These calculated values have been blurred a little, so none is exact.

Estimated segregation energy (from the interior of Si) for H in an interfacial interstitial site of the Ge-on-Si(111) heterostructure (1.95 x 10^14 cm^-2) (approximate hybrid DFT (HSE06)): about -0.1 eV.
The approximate hybrid DFT (HSE06) functional places the binding energy (positive if they attract) (between neutral defects) for Ti on Si's site next to interstitial H in 4H-SiC (P63mc) at 0.82 eV.
In the case of substitutional As on Si site 1 of plane 4, with 4 Si nearest neighbors, in sample 3 of an amorphous Ti<sub>0.33</sub>Si<sub>0.67</sub> contact to Si, the shift of the electron barrier from approximate r2SCAN (Ansatz, on VASP's structure, k points: 4) is about -0.84 eV.
System: Sr migration by the vacancy mechanism in GeO2 (P42/mnm, rutile, on Ge's site, paired with a vacancy of Ge, charge -6) (remark: The guest and the vacancy have formal charges of one sign, so they may repel, and be kept together only by the definition); functional: approximate DFT (r2SCAN); top of the highest hop in which the guest moves: 2.12 eV.
The approximate DFT (r2SCAN) prediction for the transition level above valence band (-1/-2) of a vacancy–vacancy defect pair (V<sub>O</sub>–V<sub>O</sub>) in sinoite (disilicon dinitride oxide) is 5.46 eV.
Property: hole barrier from the lower sheet into the upper; system: yttrium oxybromide/gallium telluride bilayer (remark: this method failed a lab check: barrier for holes); approximate r2SCAN+rVV10 with HSE06 band edges value: 2.04 eV.
For the transition level below conduction band (+1/0) of a Si vacancy (V<sub>Si</sub>) in 4H-carborundum (remark: v_Si(+1) can rearrange into a lower defect; v_Si can rearrange into a lower defect; at or just beyond a band edge in HSE06), approximate hybrid DFT (HSE06) yields about 2.99 eV.
Estimated partition energy (inside Si0.5Ge0.5 less inside Si) for S incorporated on Ge or Si sites at the boundary between the Si<sub>0.5</sub>Ge<sub>0.5</sub> layer and the underlying Si(110) (1.19 x 10^14 cm^-2) (remark: the alloy is an ordered stand-in) (approximate hybrid DFT (HSE06)): -0.1 eV.
The approximate DFT (r2SCAN) migration barrier (in all three dimensions) for migration of the Zr<sub>Al</sub>–V<sub>Al</sub> pair in corundum aluminum(III) oxide (R-3c, q = -2) is 2.79 eV.
Approximate hybrid DFT (HSE06) metastable transition level below conduction band (+1/0) for Mg on Ga's site next to S on O's site in β-Ga2O3 (C2/m): about 2.21 eV.
With the approximate hybrid DFT (HSE06) functional, the migration barrier (within the (0 0 1) plane) for C<sub>i</sub> migration in hexagonal boron nitride (P6<sub>3</sub>/mmc, q = 0, unpaired electrons: 2) works out to 0.99 eV.
For the shift of the electron barrier for substitutional Sb on Si site 1 of plane 4, with 4 Si nearest neighbors, in sample 1 of an amorphous Pt<sub>0.50</sub>Si<sub>0.50</sub> contact to Si, the approximate r2SCAN (VASP, relaxed) value is about -1.1 eV.
If you need the upper bound on the migration barrier (in all three dimensions) for Fe<sub>i</sub> migration in bulk 2H-tungsten(IV) selenide (P6<sub>3</sub>/mmc, q = +1, unpaired electrons: 3), approximate DFT (r2SCAN) gives 2.11 eV.
Based on approximate DFT (r2SCAN), the segregation energy (from the interior of Ge) for B_Ge or B_Si at the Si<sub>0.5</sub>Ge<sub>0.5</sub>/Ge(001) heterointerface (0.78 x 10^14 cm^-2) (remark: the alloy is an ordered stand-in) is estimated at about 0.02 eV.
For an yttrium monosilicide contact to silicon(111), with O segregated at the interface (remark: this method failed its lab check), we find the approximate r2SCAN with HSE06 band edges electron barrier to be 0.55 eV.
For a La–Ti defect pair (La<sub>Zr</sub>–Ti<sub>Zr</sub>) in monoclinic zirconium(IV) oxide (remark: the host may rearrange around La_Zr–Ti_Zr(+1)), the approximate DFT (r2SCAN) transition level above valence band (+1/0) is -0.05 eV.
Entry for sample 8 of the Si/amorphous Ti<sub>0.50</sub>Si<sub>0.50</sub> junction with Si replaced by P at site 2 of the film (neighbour shell of 2 Ti and 4 Si): approximate r2SCAN (Ansatz, on VASP's structure, force limit: 0.01) segregation energy from the bulk = about -0.15 eV.
The approximate DFT (r2SCAN) value of the upper bound on the migration barrier (in all three dimensions) for Ti migration by the interstitial mechanism in GaN (P63mc, wurtzite, charge +3, unpaired electrons: 1) is 1.2 eV.
